Compound	Symmetry	Method	Direct absorption onset at α = 1 μm⁻¹ [eV]
monoclinic Nd$_3$BeZn$_4$GaS$_{11}$	P2$_1$, #4	ML-r2SCAN shifted to the HSE06 gap	3.41